# Surrogate-model predictions for real and hypothetical materials (not calculations)

When Y$_3$PdAl$_3$SnSi [P$\bar{6}$] is calculated with ML-DFT-r2SCAN, the interband contribution to ε$_2$ at 0.5 eV is 22.5.
We ran ML-DFT-r2SCAN on HgAl2S4 [I-42m] and found that its m$_e$* (DOS) is 0.29 mₑ.
We ran ML-r²SCAN+U shifted to the HSE06 gap on La$_9$Ni$_5$MoSe$_{19}$O$_3$ [Pccn] and found that its 589 nm birefringence is 0.40.
We ran ML-DFT-r2SCAN on Sb(SeO$_3$)Cl [Pnma] (at 300 K) and found that its median phonon group velocity (heat-carrying modes) is 1.78 km s⁻¹.
When CuPtPSe$_2$ [Cmc2$_1$] is calculated with ML-DFT-r2SCAN, the cohesion energy is 4.04 eV per atom.
We ran ML-r²SCAN+rVV10 on BaPdGa [P4/nmm] and found that its mass per unit volume is 6.37 g/cm³.
We ran ML-r²SCAN+rVV10 shifted to the HSE06 gap on Ge$_{10}$H$_6$Cl$_4$GaNSe$_2$ [P$\bar{1}$] and found that its direct optical absorption onset E$_{onset}$ at 10 μm⁻¹ is 2.60 eV.
We ran ML-DFT-r2SCAN on HfZr$_5$HgAs$_4$Au$_3$ [P4/mmm] and found that its ħω_p (intraband, unscreened) is 3.41 eV.
When BaSc9Ni9Mo12As2 [P4/mmm] is calculated with ML-DFT-r2SCAN, the stiffness coefficient c$_{44}$ is 40.7 GPa.
When La$_2$Na$_4$Sb$_3$ [Ia$\bar{3}$d] is calculated with ML-DFT-r2SCAN, the Fermi-surface rms average of v$_F$ is 2.57 ×10⁵ m/s.
When BaMg$_8$Ag$_4$ [I4/mmm] is calculated with ML-DFT-r2SCAN, the ρλ figure of merit along the worst transport axis is 17.1 ×10⁻¹⁶ Ω m².
When TlBa$_2$Nb$_3$O$_{10}$ [P4/mmm] is calculated with ML-r²SCAN+rVV10, the estimated minimum direct band gap is 2.22 eV.
We ran ML-r²SCAN+rVV10 on K$_3$Bi$_2$Cl$_9$ [P$\bar{3}$m1] and found that its slope of E$_g$ versus pressure is -100 meV/GPa.
When LaY$_2$Mg$_3$Pd$_6$ [I4mm] is calculated with ML-DFT-r2SCAN, the ρ × λ (best axis) is 14.6 ×10⁻¹⁶ Ω m².
We ran ML-DFT-r2SCAN on MnPF [P-1] and found that its F$_{vib}$(1000 K) is -318 meV/atom.
We ran ML-r²SCAN+rVV10 on Ba$_3$As$_4$ [Fdd2] and found that its mass per unit volume is 5.22 g/cm³.